Rough figures, taken from calculations and perturbed at random.

If approximate r2SCAN is used for In in place of Al or Ga at the interface of Al0.5Ga0.5As on GaAs(001) (0.78×10¹⁴ per cm²), the resulting segregation energy (from the interior of Al0.5Ga0.5As) is 0.0 eV.
As for a pair made of Hf-site Ca and an O-site vacancy (Ca_Hf–V_O) in monoclinic HfO2 (P2_1/c, #14) (remark: the host may rearrange around Ca_Hf(0)), the binding energy (positive if they attract) (between neutral defects) with approximate HSE06 comes out at about 7.35 eV.
The table lists the approximate r2SCAN activation energy of diffusion for the Ag–vacancy pair moving on the Ta sublattice in Ta (Im-3m, #229, bcc) as 4.06 eV.
System: Cd replacing Al or Ga at the interface of Al0.5Ga0.5As grown on GaAs(001) (areal density 1.56 × 10¹⁴ cm⁻²); functional: approximate HSE06; segregation energy (from the interior of GaAs): about -0.04 eV.
